Machine-learning estimates, not calculations

At the ML-r2SCAN level, Ge atom at an interstitial site carrying total charge 0 in BAs [F-43m] (zinc-blende) shows a migration barrier of 1.35 eV.

According to ML-estimated HSE06, W substituting for Hf and Ti substituting for Hf on neighbouring sites in polar orthorhombic HfO2 [Pca21] (remark: shallow levels aren't counted) has a +3/+2 ionization level above the VBM of 0.25 eV.

According to estimated HSE06, a P atom occupying an Al site next to a vacancy on the Al site in zinc-blende AlAs [F-43m] (remark: shallow levels aren't counted) has a +1/0 ionization level above the VBM of 0.52 eV.

According to ML-HSE06, a single P atom replacing O and Na at an interstitial site on neighbouring sites in β-Ga2O3 (remark: shallow levels aren't counted) has a ε(+2/0) − E_V of 2.27 eV.

According to ML-estimated HSE06, a gallium atom occupying an aluminum site paired with a manganese atom occupying an aluminum site in wurtzite AlN [P63mc] (remark: shallow levels aren't counted) has a (+1/0) level measured from the valence band maximum of 1.33 eV.

According to ML-HSE06, Lu on Hf's site next to interstitial O in HfZrO4 [Pc] (an ordered alloy) has a binding energy with pair and constituents neutral of 0.72 eV.

According to ML-estimated HSE06, the nearest-neighbour pair of Sn on the Sr sublattice and the La-on-Sr substitution in tetragonal SrTiO3 has a fixed-charge binding energy for La_Sr(+1) + Sn_Sr(0) → La_Sr–Sn_Sr(+1) of -0.08 eV.

According to surrogate HSE06, a nearest-neighbor pair of Hf on the Ga site and a Ca atom occupying a Ga site in wurtzite GaN [P63mc] has a binding energy (positive if they attract) (between neutral defects) of 3.28 eV.

At the ML-HSE06 level, the Li_i defect paired with Ga at an interstitial site at nearest-neighbour distance in zinc-blende GaAs shows a binding energy associated with Ga_i(+1) + Li_i(+1) → Ga_i–Li_i(+2) of -0.07 eV.

According to ML-predicted r2SCAN, N on interstitial sites carrying total charge +3 in 4H-SiC has a diffusion barrier of 1.49 eV.

According to estimated r2SCAN, the In interstitial, q = +3 in LaAlO3 [R-3c] (rhombohedral) has an activation energy for migration of 1.28 eV.

At the ML-HSE06 level, the Ge_La-N_O pair in hexagonal La2O3 [P-3m1] (remark: shallow levels aren't counted) shows an energy of the +3/0 transition below the conduction band bottom of 3.23 eV.

At the ML-predicted r2SCAN level, the 0 state of Al_C with a neighbouring V_C in diamond shows a migration enthalpy of 8.02 eV.

According to ML-HSE06, Mg occupying one Zr site and In occupying one Zr site on neighbouring sites in baddeleyite (ZrO2) (remark: shallow levels aren't counted) has a 0/-1 level relative to the VBM of 1.01 eV.

According to surrogate HSE06, a single N atom replacing B and the S_N substitutional defect side by side in bulk hexagonal BN has a Fermi-level-dependent binding energy at the valence band's top of -0.68 eV.

According to ML-predicted HSE06, a Ni interstitial beside a Cu interstitial in α-Al2O3 [R-3c] has a stabilization energy of the pair in Cu_i(+1) + Ni_i(+2) → Cu_i–Ni_i(+3) of -0.37 eV.

At the estimated HSE06 level, a B_Sc substitution paired with a Co_i interstitial in cubic Sc2O3 [Ia-3] (remark: shallow levels aren't counted) shows a -1/-2 charge-state transition energy above the VBM of 5.34 eV.

At the surrogate HSE06 level, the 1NN complex of Lu on the Y sublattice with a vacancy left by a missing O atom in cubic Y2O3 shows a binding energy for Lu_Y(0) + v_O(-1) → Lu_Y–v_O(-1) of 0.12 eV.

According to surrogate HSE06, C on Si's site next to Si on O's site in α-quartz SiO2 has a binding energy evaluated at the valence band's top of 3.3 eV.

According to surrogate HSE06, the V_S-Li_i complex in bulk 2H-MoS2 has a binding energy (positive if they attract) (v_S(0) + Li_i(+1) → v_S–Li_i(+1)) of 0.27 eV.

According to ML-estimated HSE06, a complex of a N atom occupying a Ge site and Zn substituting for Ge in diamond-cubic Ge [Fd-3m] has a binding energy evaluated at the valence band's top of 1.41 eV.

At the estimated HSE06 level, the nearest-neighbour pair of a single Fe atom replacing In and Si occupying one Zn site in InGaZnO4 [P2/m] (an ordered alloy) shows a binding energy with pair and constituents neutral of 1.08 eV.

According to ML-r2SCAN, Ta_i^0 in Si3N4 (β-phase) has an activation energy for migration of 1.06 eV.

At the surrogate HSE06 level, Mo substituting for Zn as a nearest neighbour of a single Hf atom replacing Zn in zinc-blende ZnSe [F-43m] (remark: shallow levels aren't counted) shows a +3/+2 level below the conduction band minimum of 1.85 eV.